A fitted model's guesses:

Y6ZnSi2S14 (No. 143), neutral missing Si atom, Si-rich / ML-r2SCAN meta-GGA / E_f: 4.48 eV
InGa4N5 (No. 82), neutral missing Ga atom, Ga-rich / ML-r2SCAN meta-GGA / E_f: 7.24 eV
ZrGe2O6 (Pbcn), neutral O vacancy, O-rich / ML-r2SCAN meta-GGA / E_f: 4.80 eV
Nb6V3Ni3C2 (No. 44), neutral missing C atom, C-rich / ML-r2SCAN meta-GGA / E_f: 2.59 eV